Estimated by a model fitted to DFT

1. hexagonal La2O3, Ca on La's site next to Hf on La's site: surrogate HSE06 neutral binding energy 4.6 eV
2. 4H-SiC, complex of fluorine on the carbon site and a silicon atom at an interstitial site: ML-predicted HSE06 binding energy of the pair in charge state 0 4.77 eV
3. β-Si3N4, C on Si's site next to In on Si's site: ML-HSE06 E_B (neutral) 1.29 eV
4. diamond-cubic Ge [Fd-3m], complex of a single Ti atom replacing Ge and the Ge interstitial at nearest-neighbour separation: estimated HSE06 binding energy when E_F lies at mid-gap 0.76 eV